ML-DFT-r2SCAN gives La2MgCu4Si3 in #115 a lowest plasmon of 14.1 eV.